Calculated results with some random noise added

Compound	Space group	System	Functional	Remark	Fermi-level-dependent binding energy at mid-gap [eV]
monoclinic HfO2	P21/c	C_O-W_Hf complex	approximate HSE06	C_O–W_Hf can rearrange into a lower defect	3